| compound | symmetry | theory | remark | estimated band gap [eV] |
|---|---|---|---|---|
| Br3 H4 N1 Pb1 | Pnma | ML-HSE06 with spin-orbit coupling | - | 3.3 |
| Br2 H1 Tm1 | P6_3/mmc | ML-HSE06 | 4f levels left out | 4.8 |
| Ge1 O5 Se2 Sr1 V1 Y1 | P2_1/c | ML-HSE06 | - | 2.1 |
| B12 Co1 H10 K1 N10 | C2/c | ML-HSE06 | - | 3.7 |
| Au4 Cu1 Sc6 | Immm | ML-HSE06 | - | 0.0 |
| I7 Mg3 Se1 | P6_3mc | ML-HSE06+D3 | - | 1.5 |
| Be1 Mn1 Se2 | P-6m2 | ML-HSE06 | - | 2.3 |
| Cd2 Li3 O6 Sb1 | C2/m | ML-HSE06 | - | 3.5 |
| O8 S2 Sc1 Tl1 | Imm2 | ML-HSE06 | - | 6.1 |
| Br4 K1 La1 | C2/m | ML-HSE06 | - | 4.8 |
| KIO3 (potassium iodate) | R3c | ML-G0W0 with spin-orbit coupling | - | 4.9 |
| Ni1 Se4 Sn1 | P2/m | ML-HSE06 | - | 0.0 |
| Ca4 Li2 Si1 Te3 | Pmmn | ML-HSE06 | - | 1.1 |
| HfH12C10O7F9 | Pm | ML-HSE06 | - | 4.4 |
| Al1 Cr4 Se8 Tm1 | P-4m2 | ML-HSE06 | 4f levels left out | 0.0 |
| Mg7Si2Sb2 | Cmm2 | ML-HSE06 | - | 0.7 |
| Al3 Pd1 Ru2 | P4/mmm | ML-HSE06 | - | 0.0 |
| PaSbO5 | C2/c | ML-DD-r2SCANH with spin-orbit coupling | - | 5.4 |
| Cs5SbO5 | C2/c | ML-HSE06 | - | 2.9 |
| KLiTl8I10 | I-42m | ML-HSE06 | - | 2.9 |
| NaNbO3 | Cc | ML-HSE06 | - | 4.2 |
| Au3 La3 Sb3 Zn1 | C2 | ML-HSE06 | - | 0.1 |
| Mg7 N3 Nb4 O12 Sb3 Sr7 | P-3m1 | ML-HSE06 | - | 0.1 |
| BaSe2 (barium diselenide) | I4/mcm | ML-GW (G₀W₀@r2SCAN) | - | 2.2 |
| ordered Mg0.75Zn0.25SnF6 | Cm | ML-HSE06 | - | 6.4 |
| Cu3 Ga4 Nd3 Sb1 Se7 | P31c | ML-HSE06 | 4f levels left out | 0.0 |
| Ce3 La6 N10 | R-3m | ML-HSE06 | - | 1.7 |
| Br24 Ce8 Li6 Sb1 | C2/c | ML-HSEsol | - | 1.4 |
| Ag4 Cl1 N1 | R-3m | ML-HSE06 | - | 0.6 |
| C10H26O6P2Sn | P-1 | ML-DD-r2SCANH with spin-orbit coupling | - | 8.6 |
| ordered Ge0.5Si0.5Te0.5Se1.5 | P-1 | ML-HSE06 | - | 1.6 |
| Rb2Li2Tc2Se3(PSe4)2 | R32 | ML-HSE06 | - | 2.1 |